# Machine-learning estimates for materials that may not exist (not calculations)

* GaSb/Al<sub>x</sub>Ga<sub>1−x</sub>Sb (x = 0.8125) heterojunction, pseudomorphic on InAs(001): ML-HSE06+SOC (remark: this method failed a lab check) hole barrier from the first layer into the second 0.36 eV
* Al<sub>0.25</sub>Ga<sub>0.75</sub>As<sub>0.0625</sub>Sb<sub>0.9375</sub>/Hg<sub>0.125</sub>Cd<sub>0.8125</sub>Mg<sub>0.0625</sub>Se heterojunction, pseudomorphic on InP(110): ML-HSE06+SOC (remark: this method failed a lab check) hole barrier from the first layer into the second 1.41 eV
* In<sub>0.25</sub>Al<sub>0.4375</sub>Ga<sub>0.3125</sub>Sb/Hg<sub>0.625</sub>Cd<sub>0.1875</sub>Mg<sub>0.1875</sub>S<sub>0.875</sub>Se<sub>0.125</sub> heterojunction, pseudomorphic on ZnTe(001): ML-HSE06+SOC (remark: this method failed a lab check) hole barrier from the first layer into the second 1.26 eV
* In<sub>x</sub>Ga<sub>1−x</sub>As (x = 0.75)/In<sub>x</sub>Ga<sub>1−x</sub>As (x = 0.875) heterojunction, pseudomorphic on InAs(001): ML-HSE06+SOC (remark: this method failed a lab check) hole barrier from the first layer into the second 0.05 eV
* In<sub>x</sub>Ga<sub>1−x</sub>As (x = 0.375)/In<sub>x</sub>Al<sub>1−x</sub>As (x = 0.5625) heterojunction, pseudomorphic on InAs<sub>0.6875</sub>P<sub>0.3125</sub>(001): ML-HSE06+SOC (remark: this method failed a lab check) hole barrier from the first layer into the second 0.32 eV
* In<sub>0.625</sub>Al<sub>0.25</sub>Ga<sub>0.125</sub>As/AlAs<sub>1−x</sub>Sb<sub>x</sub> (x = 0.25) heterojunction, pseudomorphic on GaAs(110): ML-HSE06+SOC (remark: this method failed a lab check) hole barrier from the first layer into the second 0.18 eV
* InAs0.5Sb0.5/In0.25Al0.75As0.375Sb0.625 on InP(001): ML-HSE06+SOC (remark: this method failed a lab check) hole barrier from the first layer into the second 0.40 eV
* Al0.1875Ga0.8125As/In0.5Al0.25Ga0.25As on InP(001): ML-HSE06+SOC (remark: this method failed a lab check) hole barrier from the first layer into the second 0.21 eV
* In<sub>x</sub>Al<sub>1−x</sub>P (x = 0.625)/In<sub>0.625</sub>Al<sub>0.0625</sub>Ga<sub>0.3125</sub>As<sub>0.625</sub>P<sub>0.375</sub> heterojunction, pseudomorphic on In<sub>0.5</sub>Al<sub>0.5</sub>As<sub>0.3125</sub>P<sub>0.6875</sub>(110): ML-HSE06+SOC (remark: this method failed a lab check) hole barrier from the first layer into the second -0.60 eV
* ZnS<sub>1−x</sub>Te<sub>x</sub> (x = 0.3125)/Ge heterojunction, pseudomorphic on GaAs(110): ML-HSE06+SOC (remark: this method failed a lab check) hole barrier from the first layer into the second -1.20 eV
* Ge0.90625Sn0.09375/Zn0.1875Mg0.8125S on Si0.75Ge0.25(110): ML-HSE06+SOC (remark: this method failed a lab check) hole barrier from the first layer into the second 2.54 eV
* In<sub>x</sub>Ga<sub>1−x</sub>As (x = 0.9375)/In<sub>x</sub>Ga<sub>1−x</sub>Sb (x = 0.3125) heterojunction, pseudomorphic on GaSb(001): ML-HSE06+SOC (remark: this method failed a lab check) hole barrier from the first layer into the second -0.67 eV
* Si/Ge0.90625Sn0.09375 on Si0.25Ge0.75(001): ML-HSE06+SOC (remark: this method failed a lab check) hole barrier from the first layer into the second -0.88 eV
* In0.4375Ga0.5625Sb/In0.5625Al0.4375Sb on GaSb(001): ML-HSE06+SOC (remark: this method failed a lab check) hole barrier from the first layer into the second 0.16 eV
* GaAs0.125P0.875/GaAs0.4375Sb0.5625 on InP(001): ML-HSE06+SOC (remark: this method failed a lab check) hole barrier from the first layer into the second -0.46 eV
* In<sub>0.1875</sub>Al<sub>0.3125</sub>Ga<sub>0.5</sub>As/Hg<sub>x</sub>Zn<sub>1−x</sub>Se (x = 0.5) heterojunction, pseudomorphic on In<sub>0.125</sub>Ga<sub>0.875</sub>As(001): ML-HSE06+SOC (remark: this method failed a lab check) hole barrier from the first layer into the second 0.24 eV
* In<sub>0.125</sub>Ga<sub>0.875</sub>As<sub>0.5</sub>P<sub>0.5</sub>/GaAs<sub>1−x</sub>P<sub>x</sub> (x = 0.375) heterojunction, pseudomorphic on GaAs(001): ML-HSE06+SOC (remark: this method failed a lab check) hole barrier from the first layer into the second -0.07 eV
* Ge/Si<sub>1−x</sub>Ge<sub>x</sub> (x = 0.1875) heterojunction, pseudomorphic on Si<sub>0.375</sub>Ge<sub>0.625</sub>(001): ML-HSE06+SOC (remark: this method failed a lab check) hole barrier from the first layer into the second 0.64 eV
* In0.6875Ga0.3125As0.875Sb0.125/AlSb on InAs(110): ML-HSE06+SOC (remark: this method failed a lab check) hole barrier from the first layer into the second -0.08 eV
* In<sub>x</sub>Ga<sub>1−x</sub>Sb (x = 0.4375)/In<sub>x</sub>Ga<sub>1−x</sub>Sb (x = 0.75) heterojunction, pseudomorphic on In<sub>0.5625</sub>Al<sub>0.4375</sub>Sb(001): ML-HSE06+SOC (remark: this method failed a lab check) hole barrier from the first layer into the second 0.01 eV
* GaAs/Sn heterojunction, pseudomorphic on GaSb(001): ML-HSE06+SOC (remark: this method failed a lab check) hole barrier from the first layer into the second -0.06 eV
* In<sub>x</sub>Ga<sub>1−x</sub>Sb (x = 0.0625)/In<sub>0.5</sub>Al<sub>0.0625</sub>Ga<sub>0.4375</sub>As heterojunction, pseudomorphic on GaAs(001): ML-HSE06+SOC (remark: this method failed a lab check) hole barrier from the first layer into the second 1.04 eV
* In0.25Ga0.75As0.25Sb0.75/In0.4375Al0.5Ga0.0625Sb on InP(110): ML-HSE06+SOC (remark: this method failed a lab check) hole barrier from the first layer into the second -0.05 eV
* In0.9375Al0.0625As0.9375Sb0.0625/Al0.375Ga0.625Sb on InAs(001): ML-HSE06+SOC (remark: this method failed a lab check) hole barrier from the first layer into the second -0.42 eV
* In0.25Al0.75N/In0.125Al0.4375Ga0.4375N on Al0.1875Ga0.8125N(0001): ML-HSE06+SOC (remark: this method failed a lab check) hole barrier from the first layer into the second -0.04 eV
* In<sub>x</sub>Ga<sub>1−x</sub>Sb (x = 0.5)/InP heterojunction, pseudomorphic on InP(001): ML-HSE06+SOC (remark: this method failed a lab check) hole barrier from the first layer into the second 1.44 eV
* In<sub>0.125</sub>Ga<sub>0.875</sub>As<sub>0.1875</sub>Sb<sub>0.8125</sub>/In<sub>0.375</sub>Al<sub>0.625</sub>As<sub>0.3125</sub>Sb<sub>0.6875</sub> heterojunction, pseudomorphic on InP(001): ML-HSE06+SOC (remark: this method failed a lab check) hole barrier from the first layer into the second 0.30 eV
* Si<sub>1−x</sub>Ge<sub>x</sub> (x = 0.09375)/Si<sub>1−x</sub>Ge<sub>x</sub> (x = 0.75) heterojunction, pseudomorphic on Si(001): ML-HSE06+SOC (remark: this method failed a lab check) hole barrier from the first layer into the second -0.69 eV
* Al0.5Ga0.5As/In0.25Al0.625Ga0.125As0.375Sb0.625 on GaAs0.4375P0.5625(001): ML-HSE06+SOC (remark: this method failed a lab check) hole barrier from the first layer into the second -0.96 eV
* In<sub>0.625</sub>Al<sub>0.1875</sub>Ga<sub>0.1875</sub>As/In<sub>0.5</sub>Ga<sub>0.5</sub>As<sub>0.4375</sub>Sb<sub>0.5625</sub> heterojunction, pseudomorphic on InP<sub>0.5625</sub>Sb<sub>0.4375</sub>(110): ML-HSE06+SOC (remark: this method failed a lab check) hole barrier from the first layer into the second -0.36 eV
* GaAs<sub>1−x</sub>Sb<sub>x</sub> (x = 0.0625)/Si<sub>1−x</sub>Ge<sub>x</sub> (x = 0.21875) heterojunction, pseudomorphic on Si<sub>0.5</sub>Ge<sub>0.5</sub>(001): ML-HSE06+SOC (remark: this method failed a lab check) hole barrier from the first layer into the second 0.28 eV
* AlAs<sub>1−x</sub>Sb<sub>x</sub> (x = 0.375)/CdS heterojunction, pseudomorphic on ZnTe(001): ML-HSE06+SOC (remark: this method failed a lab check) hole barrier from the first layer into the second 1.38 eV